Approximate values: calculated results with some random noise added.

At the approximate r²SCAN level, the segregation energy (from the interior of InP) for scandium sitting on gallium or indium sites where the In₀.₅Ga₀.₅As layer meets the underlying InP(001) (areal density 1.43 × 10¹⁴ cm⁻²) is about 0.0 eV.
The binding energy (positive if they attract) (between neutral defects) obtained with approximate HSE for Li on the Zn site adjacent to Al on the Zn site (LiZn–AlZn) in zinc-blende ZnSe (F-43m) is about 3.00 eV.
Our approximate r²SCAN estimate of the transition level above valence band (0/-1) for As on B's site next to Be on B's site in cubic BAs (F-43m) is 2.2 eV.
What does approximate HSE06 (VASP, unrelaxed) give for the shift of the electron barrier of the antimony impurity occupying silicon site 1 in plane 5, surrounded by 4 Si, at an amorphous Co₀.₅₀Si₀.₅₀ contact on silicon (sample 2)? -1.62 eV.
Based on approximate r2SCAN (VASP, unrelaxed), the segregation energy from the bulk for sample 1 of Si₀.₅Ge₀.₅ contacted by amorphous Ti₀.₆₂(Si,Ge)0.38 with the Si atom at site 1 of plane 4 (adjacent to 2 Ge and 2 Si) replaced by P is estimated at -0.65 eV.
If approximate HSE is used for diffusion of interstitial He in ordered zinc-blende In₀.₅Ga₀.₅As (q=0), the resulting migration barrier (within the (0 0 1) plane) is about 0.57 eV.
Going by approximate r2SCAN+rVV10 with HSE06 band edges, the electron barrier for MoTe₂ (001) (P2₁/m) on an AgScO₂ (0001) (R-3m) substrate (remark: this method failed a lab check: a barrier's change between two metals on one substrate) should be 3.0 eV.
If you need the lowest energy found relative to the nearest pair (charge -1, 3.96 Å apart) for the S vacancy adjacent to Nb on the W site (VS–NbW) in 2H-WS₂ (P6₃/mmc), approximate r²SCAN gives about 0.01 eV.
The entry for the O vacancy adjacent to N on the O site (VO–NO) in bixbyite Sc₂O₃ (remark: at or just beyond a band edge in HSE06) records the approximate HSE transition level above valence band (-1/-2) as about 5.48 eV.
For the transition level below conduction band (-1/-2) for the O vacancy (VO) in monoclinic ordered Hf₀.₅Zr₀.₅O₂ (Pc, ordered alloy structure), the approximate HSE value is about 1.35 eV.
Next is Ge on the Ga site adjacent to Be on the Ga site (GeGa–BeGa) in β-Ga₂O₃ (C2/m), where approximate HSE puts the transition level above valence band (+1/0) at about 0.73 eV.
For Si on the B site adjacent to C on the N site (SiB–CN) in h-BN (P6₃/mmc), the approximate HSE binding energy (positive if they attract) (between neutral defects) is 2.40 eV.
